Estimates for ideal, clean interfaces

ML-estimated r²SCAN+rVV10 predicts that a cubic YB<sub>6</sub>(111)/orthorhombic CaNb<sub>2</sub>O<sub>4</sub>(010) junction (remark: this method failed a lab check: work of separation) has an interfacial work of separation of 0.96 J m-2.

ML-estimated r²SCAN+rVV10 gives a fcc Rh(100)/cubic LaMg(100) junction an interfacial work of separation of 4.14 J m-2.

ML-estimated r²SCAN+rVV10 gives Fm-3m Ag(110) on R-3m Sb2Te2Se(0001) (remark: this method failed a lab check: work of separation) an interfacial work of separation of 0.79 J m-2.

ML-estimated r²SCAN+rVV10 gives P-43m Cu3NbSe4(110) on Pnma LaFeO3(100) an interfacial work of separation of 0.85 J m-2.

ML-estimated r²SCAN+rVV10 gives an orthorhombic AuSn<sub>4</sub>(010)/trigonal Sc<sub>2</sub>C(01-11) junction an interfacial work of separation of 1.8 J m-2.

ML-estimated r²SCAN+rVV10 gives a Be(0001)/YB-terminated YB<sub>2</sub>(11−21) stack (remark: this method has passed no lab check, and failed one on pairs that react) an interfacial work of separation of 2.93 J m-2.

ML-estimated r²SCAN+rVV10 gives a fcc Pt(100)/orthorhombic Na<sub>2</sub>PtO<sub>2</sub>(010) junction (remark: this method failed a lab check: work of separation) an interfacial work of separation of 1.71 J m-2.

ML-estimated r²SCAN+rVV10 predicts that a cubic LaPb<sub>3</sub>(100)/orthorhombic CaAg(111) junction has an interfacial work of separation of 1.28 J m-2.

ML-estimated r²SCAN+rVV10 gives a hcp Lu(0001)/cubic Fe<sub>3</sub>O<sub>4</sub>(111) junction an interfacial work of separation of 3.57 J m-2.

ML-estimated r²SCAN+rVV10 predicts that a CuPd(110)/polar orthorhombic hafnia-type HfO<sub>2</sub>(210) stack (remark: this method failed a lab check: a work of adhesion's change between two substrates) has an interfacial work of separation of 1.34 J m-2.

ML-estimated r²SCAN+rVV10 predicts that a cubic NiAl(111)/cubic Ca(110) junction has an interfacial work of separation of 2.59 J m-2.

ML-estimated r²SCAN+rVV10 predicts that a hexagonal C(0001)/TiSi<sub>2</sub>(010) (Cmcm) junction has an interfacial work of separation of 0.82 J m-2.